1. Al2IrNi2PdTi2 in P-4m2: ML-r2SCAN incompressibility 191 GPa
2. film of IrGa on 6H-SiC(0001): ML-r2SCAN interface energy 0.98 J/m2
3. Co6Cu6Y in P6/mmm: ML-r2SCAN Drude plasma energy ħΩ_p 4.00 eV
4. Cs4PaU3S12 in Im-3m: ML-r2SCAN+rVV10 hole effective mass 0.78 mₑ
5. AsSe2Sn6Te3 in P2221: ML-r2SCAN+rVV10 formation enthalpy -0.26 eV atom⁻¹
6. Zr5Al3C(10-10) deposited on rhombohedral MoS2(0001): ML-r2SCAN+rVV10 with HSE06 band edges (remark: this method failed a lab check) n-SBH 0.56 eV
7. WSe2 monolayer supported on Mo(100): ML-r2SCAN+rVV10 work per unit area to rigidly separate the interface 1.53 J/m2
8. In0.9375Ga0.0625As0.9375Sb0.0625/In0.25Al0.75As0.4375Sb0.5625 on InAs(001): ML-HSE06+SOC (remark: this method failed a lab check) conduction band offset (In0.25Al0.75As0.4375Sb0.5625 relative to In0.9375Ga0.0625As0.9375Sb0.0625) 1.24 eV
9. Cmcm NiB(010) on F-43m SiC(110): ML-r2SCAN+rVV10 with HSE06 band edges (remark: this method failed a lab check) n-SBH 0.71 eV
10. Au3Cr2V6W in P-6: ML-r2SCAN Drude plasma energy ħΩ_p 2.28 eV
11. crystalline TiWC2 on amorphous ZrO2: ML-r2SCAN (remark: a learned potential made the glass; this method failed a lab check) effective workfunction Φ_eff 4.11 eV
12. Cd6Hf7La14O42V in R-3: ML-r2SCAN incompressibility 142 GPa
13. Pm-3m HoRh(100) on Pbcn Rh2S3(100): ML-r2SCAN+rVV10 with HSE06 band edges (remark: this method failed a lab check; 4f levels left out) n-SBH 0.42 eV
14. bilayer V2CS2: ML-r2SCAN+rVV10 (remark: this method failed a lab check) separation energy per unit area 0.401 J/m2
15. ClF3NaSb in Pbca: ML-r2SCAN formation enthalpy -2.40 eV atom⁻¹
16. Sr2NiPaO6 in P21/c, (10-1) surface: ML-r2SCAN+U surface formation energy 1.14 J/m2
17. EuTiBe4TcOs in C2/m, Ti and Os on each other's sites, charge: 0: ML-r2SCAN defect formation energy E_form of a closely spaced antisite pair 0.65 eV
18. Co2In3Sc3Zn in P-62m: ML-r2SCAN formation enthalpy -0.34 eV atom⁻¹
19. PoRa in Pm-3m: ML-r2SCAN predicted electronic band gap 1.45 eV
20. amorphous germanium-tellurium-selenium (8 at.% Ge, 26 at.% Te and 66 at.% Se): ML-r2SCAN+rVV10 (remark: a learned potential made the glass) mass density 4.70 g cm⁻³
21. C12H34B12N4 in P-1: ML-r2SCAN+rVV10 average electron effective mass 7.9 mₑ
22. AlMg6N5 in P63/mcm, Al on the N site, in the growth that favours it most: ML-r2SCAN with HSE06 band edges (remark: further charges may be stable) formation energy with the Fermi level at midgap 4.10 eV
23. Cr6FeMn5NO22 in P-1: ML-r2SCAN+U hole effective mass 4.7 mₑ
24. a-Ti-Sn-Hf-In-O (cation ratio Ti:Sn:Hf:In = 52:18:17:13): ML-r2SCAN+rVV10 (remark: a learned potential made the glass) mass density 5.88 g cm⁻³